These calculated values have been blurred a little, so none is exact

When a vacancy of Cd next to a vacancy of Te in zinc-blende CdTe [F-43m] is calculated with approximate HSE06, the charge-conserving binding energy for v_Cd(0) + v_Te(+2) → v_Cd–v_Te(+2) is 0.79 eV. We ran approximate HSE06 on the Ca_Hf-In_Hf pair in monoclinic HfO2 [P21/c] (remark: the host may rearrange around Ca_Hf–In_Hf(0); the host may rearrange around Ca_Hf(0)) and found that its neutral binding energy is 1.18 eV. When the Be-on-B substitution in the first coordination shell of one C atom in place of a host B atom in BN [F-43m] is calculated with approximate HSE06, the binding energy, neutral complex from neutral partners is 6.02 eV. When B on Al's site next to C on N's site in wurtzite AlN is calculated with approximate HSE06, the binding energy associated with B_Al(0) + C_N(-1) → B_Al–C_N(-1) is 0.19 eV. When the Si_In substitutional defect paired with substitutional F on the O site at nearest-neighbour distance in bixbyite In2O3 [Ia-3] is calculated with approximate HSE06, the binding energy (positive if they attract) (F_O(+1) + Si_In(+1) → F_O–Si_In(+2)) is -0.13 eV. When the first-neighbour pair formed by Mg occupying one In site and Se at a site normally held by P in cubic InP [F-43m] is calculated with approximate HSE06, the charge-neutral pair binding energy is 2.14 eV. We ran approximate HSE06 on the nearest-neighbour configuration of a vacancy on the C sublattice and N substituting for C in diamond and found that its energy released by the reaction N_C(-1) + v_C(-1) → N_C–v_C(-2) is 3.62 eV. We ran approximate HSE06 on Cl on C's site next to interstitial N in 4H-SiC (remark: Cl_C–N_i(+2) is lower with its parts further apart; N_i can rearrange into a lower defect) and found that its binding energy with the Fermi level at the valence band's top is -1.86 eV.